Machine-learning estimates, not calculations

Compound, Theory, Remark, Result
Na(110) on top of B-terminated rhenium diboride-type ReB2(0001), ML-estimated r²SCAN+rVV10, "this method has passed no lab check, and failed one on pairs that react", ideal work of separation (W_sep) 1.52 J m-2
Ru5Si3(010) grown on Ba2SnO4(001), ML-estimated r²SCAN+rVV10, this method failed a lab check: work of separation, separation work 1.49 J m-2
Os(0001) grown on TiIr3(111), ML-estimated r²SCAN+rVV10, -, separation work 6.53 J m-2
K(100) grown on Cu2ZnSnS4(001), ML-estimated r²SCAN+rVV10, this method failed a lab check: work of separation, separation work 1.89 J m-2
Pnma Ni2Ge(100) on Fdd2 Au2O3(010), ML-estimated r²SCAN+rVV10, this method failed a lab check: work of separation, separation work 2.61 J m-2
Cmcm Zr3AlN(001) on I4/mmm Pt2Si(100), ML-estimated r²SCAN+rVV10, -, separation work 3.62 J m-2
Co3O4(100) grown on KMgF3(100), ML-estimated r²SCAN+rVV10, -, separation work 1.33 J m-2
CuAl(11-2) grown on Nb2Se3(10-1), ML-estimated r²SCAN+rVV10, -, separation work 1.01 J m-2
Pt2Si3(0001) grown on ZnF2(110), ML-estimated r²SCAN+rVV10, this method failed a lab check: work of separation, separation work 0.97 J m-2
TiAl(001) grown on HfC(100), ML-estimated r²SCAN+rVV10, -, separation work 3.44 J m-2
Pm-3m VTc(100) on C2/m Ti8Se3(20-1), ML-estimated r²SCAN+rVV10, -, separation work 5.29 J m-2
Mo2B(001) grown on PtSn(10-10), ML-estimated r²SCAN+rVV10, -, separation work 2.97 J m-2
Te2SO7(010) grown on BeO2H2(001), ML-estimated r²SCAN+rVV10, -, separation work 0.41 J m-2
TiPtGe(110) grown on RbErS2(10-14), ML-estimated r²SCAN+rVV10, -, separation work 1.18 J m-2
Co2FeAl(100) grown on Cu3TaS4(110), ML-estimated r²SCAN+rVV10, this method failed a lab check: work of separation, separation work 1.95 J m-2
AlN(10-10) grown on InI(001), ML-estimated r²SCAN+rVV10, -, separation work 0.85 J m-2